ML estimates (not simulated directly)

ML-r²SCAN+rVV10 run on Mg25SnTe27 (Imm2, #44) finished: bulk modulus B_0 = 36 GPa
ML-r2SCAN run on CsSeF5 (Pnma, #62) finished: bulk modulus B_0 = 13 GPa
ML-r2SCAN run on Ru9Rh6PdGa8 (P-62m, #189) finished: bulk modulus B_0 = 236 GPa
ML-r2SCAN run on SnTi4O2 (P42/mnm) finished: bulk modulus B_0 = 152 GPa
ML-r2SCAN run on GaNiAl6 (P4/mmm, #123) finished: bulk modulus B_0 = 99 GPa
ML-r2SCAN run on TiMn3Ir2Al2 (P-4m2, #115) finished: bulk modulus B_0 = 154 GPa
ML-r²SCAN+rVV10 run on ScZr8Bi (P2_1/m, #11) finished: bulk modulus B_0 = 90 GPa
ML-r2SCAN run on Ca3Mg3Al6Zn3Rh8 (P1, #1) finished: bulk modulus B_0 = 97 GPa
ML-r2SCAN run on SrCaPdAu (Amm2, #38) finished: bulk modulus B_0 = 47 GPa
ML-r2SCAN run on La3ReO4(OH)2·2H2O (P21/c) finished: bulk modulus B_0 = 81 GPa
ML-r2SCAN run on Zn6IrPdRu4Pt3 (P21/m) finished: bulk modulus B_0 = 215 GPa
ML-r2SCAN run on La2Rh3PtIn2 (P3m1, #156) finished: bulk modulus B_0 = 103 GPa
ML-r2SCAN run on Ba4In2N (I41/amd) finished: bulk modulus B_0 = 28 GPa
ML-r²SCAN+U run on SiMo5O8 (P2_1/c, #14) finished: bulk modulus B_0 = 183 GPa
ML-r2SCAN run on MoY (Pnma) finished: bulk modulus B_0 = 90 GPa
ML-r2SCAN run on CsRuIr2As3 (C2, #5) finished: bulk modulus B_0 = 41 GPa
ML-r2SCAN run on Fr2AuPO4 (C2/m, #12) finished: bulk modulus B_0 = 23 GPa
ML-r2SCAN run on Sc6Ni7Tl6 (P3m1, #156) finished: bulk modulus B_0 = 99 GPa
ML-r²SCAN+rVV10 run on TaCoAs2 (P6_3/mmc, #194) finished: bulk modulus B_0 = 175 GPa
ML-r2SCAN run on Ir4W6O25 (Cmcm) finished: bulk modulus B_0 = 138 GPa
ML-r2SCAN run on Mg4Ir2NiGa (P-6m2, #187) finished: bulk modulus B_0 = 110 GPa
ML-r2SCAN run on SrPd2In (Pmmn, #59) finished: bulk modulus B_0 = 52 GPa
ML-r2SCAN run on Y2In9Te2 (R-3m, #166) finished: bulk modulus B_0 = 43 GPa
ML-r2SCAN run on V3Rh4Be7Re (Fm-3m) finished: bulk modulus B_0 = 212 GPa
ML-r2SCAN run on Zr2NbCo (P4/mmm, #123) finished: bulk modulus B_0 = 125 GPa
ML-r2SCAN run on SrAs2O6 (Pm-3m, #221) finished: bulk modulus B_0 = 188 GPa
ML-r2SCAN run on KBCuZr2O7 (P21/c) finished: bulk modulus B_0 = 115 GPa
ML-r2SCAN run on Ti6Au2OBr (Fm-3m, #225) finished: bulk modulus B_0 = 142 GPa
ML-r²SCAN+rVV10 run on C12H17N3O2S (P2) finished: bulk modulus B_0 = 12 GPa
ML-r2SCAN run on Mg4CuAg2Se (P4/mmm, #123) finished: bulk modulus B_0 = 64 GPa
ML-r²SCAN+rVV10 run on Ge5BiSb30Te4S9 (P-4, #81) finished: bulk modulus B_0 = 26 GPa
ML-r2SCAN run on Sc2Ag3Zn (P4_332, #212) finished: bulk modulus B_0 = 95 GPa